compound	space group	case	method	remark	result
SrSb2F12	P-1	neutral missing F atom (VF), F-rich	ML-r2SCAN+rVV10	-	E_f 4.24 eV
amorphous S-In-Te (27 at.% In and 24 at.% Te, balance S)	-	-	ML-r2SCAN+rVV10	a learned potential made the glass	formation energy relative to the pure elements -0.37 eV per atom
CaMg2SbAs	P3m1	-	ML-r2SCAN+rVV10	-	conduction-band effective mass 0.39 m₀
Fe3WO6	Ia-3	at 300 K	ML-r2SCAN+U	-	isotopically pure κ_ph 4.9 W m⁻¹ K⁻¹
dicobalt silicide (001) (Pnma)/MnIr(112) (P4/mmm) stack	-	-	ML-r2SCAN+rVV10	this method failed a lab check	work of interfacial separation 4.49 J m-2
intermetallic Ca3ZnGa2	Cmmm	-	ML-r2SCAN meta-GGA	-	modulus of elasticity in shear 26.3 GPa
intermetallic CaPd2Au5	Pbam	-	ML-r2SCAN meta-GGA	-	plasma frequency 4.75 eV
rubidium sodium cadmium oxide Rb2NaCdO4	P2_1/m	(100) facet, from the bulk band edges	ML-r2SCAN+U	-	ionization potential 3.39 eV
KRaSrYZr4O12	P2/c	-	ML-HSE06 hybrid DFT	-	formation energy from the elements -3.33 eV per atom
Ba3CaTe4Pb3S3	I2_13	-	ML-r2SCAN and r2SCAN+rVV10	-	ε_inf 8.8
Ni2HgSiTe3Se	Cm	I on Se's site	ML-HSE06 hybrid DFT	further charges may be stable	donor level (+/0) above E_v 0.71 eV
Tb2TiGa2Tc2O12	Pm	neutral missing O atom (VO), O-rich	ML-r2SCAN meta-GGA	-	E_f 4.51 eV
amorphous C-H-Si-O (23 at.% H, 9 at.% Si and 8 at.% O, balance C, 2.910 g/cm3)	-	-	ML-r2SCAN+rVV10	a learned potential made the glass	Young's modulus E 377 GPa
aluminum rhenium oxide AlRe3O12	R3c	-	ML-r2SCANh	-	predicted band-gap energy 5.21 eV
nickel chloride (0001) (R-3m)/thorium tetrachloride (101) (I4_1/amd) stack	-	-	ML-r2SCAN+rVV10 with HSE06 band edges	-	band offset VBM(NiCl2) − VBM(ThCl4) 0.36 eV
Cmc21 HfGeTe4(010) on P63/mmc MoS2(0001), fit 2	-	-	ML-r2SCAN+rVV10	this method failed a lab check	work of interfacial separation 0.21 J m-2
radium strontium selenide Ra2SrSe3	P-3m1	radium–strontium anti-site defect pair, charge: 0	ML-r2SCAN+rVV10	-	energy cost of swapping two nearby atoms 0.08 eV
Na2Ta5In2N3O2	P63/mmc	-	ML-r2SCAN meta-GGA	-	bulk modulus 146 GPa
intermetallic MnFeNi21Pt15	R-3m	-	ML-r2SCAN meta-GGA	-	modulus of elasticity in shear 96 GPa
vanadium gallium nitride V3Ga2N	P4_132	(310) facet	ML-r2SCAN meta-GGA	-	surface energy per unit area 2.07 J m-2
intermetallic V5Ir4Pd	P4/mmm	(111) facet	ML-RPBE	-	E_ad of H using RPBE -0.67 eV
intermetallic V3Mo2Ni6	Cmmm	(131) facet	ML-RPBE	-	ΔE_ads(CO) at the RPBE level -1.78 eV
amorphous SiBN (atomic ratio Si:B:N = 6:43:51, 2.225 g/cm3)	-	-	ML-r2SCAN+rVV10	a learned potential made the glass	formation energy relative to the pure elements -0.96 eV per atom
gold vanadium antimonide Au2VSb	Pn-3	(100) facet	ML-r2SCAN meta-GGA	-	surface energy per unit area 0.75 J m-2